Approximate values from a learned model for real and hypothetical materials (not first-principles results).

With ML-DFT-r2SCAN, we obtain for the Cu-Pd-Pt compound CuPdPt$_{2}$ (space group No. 11) a permittivity at 633 nm (ε1) of -17. Calculations on the Ti-Al-Ru-Rh compound Ti$_{8}$Al$_{4}$Ru$_{2}$Rh$_{7}$ (space group No. 36) with ML-DFT-r2SCAN yield a permittivity at 633 nm (ε1) of 11. With ML-DFT-r2SCAN, we obtain for rhenium manganese arsenide (ReMn$_{3}$As$_{4}$) (space group No. 6) a permittivity at 633 nm (ε1) of 4. With ML-DFT-r2SCAN, we obtain for Sc2Fe3Al (space group P63/mmc) a permittivity at 633 nm (ε1) of -2. With ML-DFT-r2SCAN, we obtain for the Sr-Pd-Cu-Zn compound Sr$_{2}$PdCu$_{3}$Zn$_{4}$ (space group No. 99) a permittivity at 633 nm (ε1) of -16. With ML-DFT-r2SCAN, we obtain for Sc4SnPd2Zn (space group R-3m) a permittivity at 633 nm (ε1) of 1. With ML-DFT-r2SCAN, we obtain for the La-Sc-Au-Ga compound LaSc$_{2}$Au$_{4}$Ga (space group No. 166) a permittivity at 633 nm (ε1) of -7. With ML-DFT-r2SCAN, we obtain for the Ca-Pd-Pt compound CaPd$_{3}$Pt$_{2}$ (space group No. 51) a permittivity at 633 nm (ε1) of -11. With ML-DFT-r2SCAN, we obtain for CaFe3 (space group P4mm) a permittivity at 633 nm (ε1) of -3. Calculations on Mn2Al3GaFe5 (space group P4/mmm) with ML-DFT-r2SCAN yield a permittivity at 633 nm (ε1) of 0. With ML-r2SCAN+rVV10, we obtain for Bi$_{4}$BrRhSe$_{2}$ (space group No. 10) a permittivity at 633 nm (ε1) of 13. With ML-DFT-r2SCAN, we obtain for the La-Pd-Ga compound La$_{2}$PdGa$_{2}$ (space group No. 12) a permittivity at 633 nm (ε1) of -3. Calculations on ordered ZrSn$_{0.5}$Si$_{0.5}$ (space group No. 14) with ML-DFT-r2SCAN yield a permittivity at 633 nm (ε1) of 2. Calculations on B$_{2}$GeRh$_{5}$Zn$_{2}$ (space group No. 127) with ML-DFT-r2SCAN yield a permittivity at 633 nm (ε1) of 4. Calculations on the Sr-Ni-Al compound SrNi$_{4}$Al$_{2}$ (space group No. 140) with ML-DFT-r2SCAN yield a permittivity at 633 nm (ε1) of -5. Calculations on Nb2InIr9 (space group P4/mmm) with ML-DFT-r2SCAN yield a permittivity at 633 nm (ε1) of 15.